Surrogate-model predictions for possibly hypothetical materials (not calculations)

At the ML-r2SCAN+rVV10 with HSE06 band edges level, Li on Zn's site in Cd4ZnTe5 (R3m) (remark: further charges may be stable) shows an E(1−/0) - E_VBM of 0.07 eV.
According to ML-r2SCAN with HSE06 band edges, the GaN(000-1)–NbCrN interface (remark: this method failed a lab check) has an electron Schottky barrier of 0.89 eV.
At the ML-DFT (r2SCAN) level, PdB2 (010) (Pmmn) shows an Ead of H using r²SCAN of -0.40 eV.
At the ML-r2SCAN, without spin-orbit coupling, over all directions level, ordered Na0.6Li0.4GaS2 (Cmc21) shows an average electron effective mass of 0.34 m0.
According to ML-DFT (r2SCAN), Cd2ZnHfO5 (Pbam) has a hole effective mass mp* of 1.70 m0.
At the ML-r2SCAN+rVV10 level, a dilute Ru solute in Sb (R-3m) shows an E_sol relative to the pure solute element of 1.32 eV.
According to ML-r2SCAN+rVV10 with HSE06 band edges, the Fe(110)–ZnGa2O4(001) interface has an electron Schottky barrier of 0.83 eV.
According to ML-r2SCAN with HSE06's shift, GaGeSbTe glass (atomic ratio Ga:Ge:Sb:Te = 10:43:11:36) (remark: a learned potential made the glass; this method failed a lab check) has a predicted optical band gap Eg from the Tauc plot of 0.42 eV.
At the ML-r2SCAN with HSE06 band edges level, the S_P defect in SnZnP14 (Pnma) (remark: further charges may be stable) shows an E(0/1+) - E_VBM of 1.43 eV.
At the ML-r2SCAN with HSE06's shift level, La–O–N glass (47.6 at.% La, 14.1 at.% O and 38.2 at.% N) (remark: a learned potential made the glass; this method failed a lab check) shows a predicted optical band gap Eg from the Tauc plot of 2.47 eV.
At the ML-DFT (r2SCAN) level, MgAu2O4 (I41/a) (remark: without LO-TO splitting) shows a highest phonon wavenumber at q = 0 (without LO–TO splitting) of 652 cm⁻¹.
At the ML-DFT (r2SCAN) level, the (102) surface of Li4MnS4 (I-42m) shows a work function φ of 5.24 eV.
According to ML-HSE06 + SOC, In0.1875Ga0.8125As0.625Sb0.375/In0.375Al0.625As0.4375P0.5625 on GaAs(001) (remark: this method failed a lab check) has a band offset CBM(In0.375Al0.625As0.4375P0.5625) − CBM(In0.1875Ga0.8125As0.625Sb0.375) of 0.18 eV.
According to ML-r2SCAN+rVV10 with HSE06 band edges, the CuAu(101)–diamond-structured C(111) interface has an electron Schottky barrier of 3.83 eV.
According to ML-DFT (r2SCAN), glassy FeCoP (atomic ratio Fe:Co:P = 71:14:15) (remark: a learned potential made the glass) has an E_form of -0.07 eV/atom.
At the ML-hybrid DFT (HSE06) level, the Ge_N defect in nitrogen (P-1) (remark: further charges may be stable) shows an E(1−/0) - E_VBM of 3.56 eV.